Source of all values: a machine-learned model estimating the named method's output, not calculations or measurements. Some random noise has been added.

In this work, the interfacial work of separation for the Bi(0001)/ZnO(101̄0) (wurtzite structure) stack with Ti at a dose of 6.0e14 cm^-2 between the layers (remark: not checked against measurements) at the estimated r²SCAN level is 1.34 J m⁻².
As for a Cl dopant on an O site complexed with F at an interstitial site in cuprite (Cu2O), the binding energy of the complex for neutral pair from neutral constituents (isolated defects minus complex) with estimated HSE06 comes out at 1.5 eV.
The estimated HSE06 result for the pair binding energy (> 0 is attractive) for neutral pair from neutral constituents of a substitutional As impurity at the O site adjacent to a substitutional As impurity at the O site in HfO<sub>4</sub>Zr (Pc, an ordered alloy) is 1.7 eV.
The estimated HSE06 value of the association energy (isolated defects minus complex) for neutral defects for the complex formed by a substitutional Br atom and an interstitial vanadium atom in diamond-cubic germanium is 2.2 eV.
Estimated r²SCAN predicts the interface segregation energy for a single Sb atom replacing Si at the junction of amorphous Hf₀.₅Zr₀.₅O₁.₄₅N₀.₃₆ and Si(100) (remark: an idealized interface; a learned potential made the glass) to be about -0.7 eV.
Checked the estimated HSE06 complex binding energy (neutral pair from neutral constituents, positive = bound) for the Cu_Sn–Nbᵢ complex in tetragonal SnO and got about 1.1 eV.
When S on the Si sublattice at the interface that Si(100) forms with amorphous In₀.₈Nb₀.₂O₁.₇ (remark: an idealized interface; a learned potential made the glass) is treated with estimated r²SCAN, the dopant segregation energy (positive if the dopant prefers the semiconductor interior to every interface site) is -0.80 eV.
This section concerns a complex of ruthenium replacing silicon and manganese replacing germanium in zinc-blende Si0.5Ge0.5 (F-43m, ordered alloy), whose Eb for neutral pair from neutral constituents (energy cost of separating the pair) in estimated HSE06 is about 1.3 eV.
If you need the interfacial work of separation (both surfaces relaxed, impurity retained by the one that binds it more strongly) for a film of Pd(111) on BaO-terminated BaSnO₃(001) (cubic perovskite structure) with Cl at 0.40 monolayer coverage at the interface (remark: not checked against measurements), estimated r²SCAN gives 0.3 J m⁻².
For a system consisting of the V_S defect in the first coordination shell of substitutional Ti on the Mo site in 1L-MoS₂, the estimated HSE06 pair binding energy (energy of the isolated neutral defects minus that of the neutral pair) is 1.8 eV.
What does estimated HSE06 give for the binding energy for neutral defects (positive if bound) of the Sb(Ge)–P(Si) pair in zinc-blende Si₀.₅Ge₀.₅ (an ordered alloy)? about 0.8 eV.
With exchange and correlation described by estimated r²SCAN, the segregation energy (energy change on moving the dopant from inside the semiconductor to its most stable interface site) for the N_i defect at the interface between Hf₅Si₃ (Mn5Si3 type) and Ge(111) (remark: an idealized interface) is -3.1 eV.
According to estimated r²SCAN, the relaxed film-substrate work of separation for an interface holding 4.9e14 Cr atoms per square centimetre between Pd(001) and W-terminated W₂B(001) (CuAl2 structure) (remark: not checked against measurements) equals 4.4 J m⁻².
The solute segregation energy (energy with the dopant at its preferred interface site less that with it in the semiconductor) for the Hf₅Ge₃/Si(110) interface with an interstitial Nb atom (remark: an idealized interface), according to estimated r²SCAN, is -3.4 eV.
The cluster binding energy (isolated neutral vacancy and dopants minus the neutral cluster) for a monovacancy with one Sn and two Mg substituted in its first shell in diamond-cubic Ge, according to estimated HSE06, is 3.04 eV.
The estimated r²SCAN result for the work of separation after relaxation of Ta₂C(0001) (anti-CdI2 structure) covered first with 9.8 atoms of B per square nanometre and then with Cr(110) (remark: not checked against measurements) is about 5.8 J m⁻².
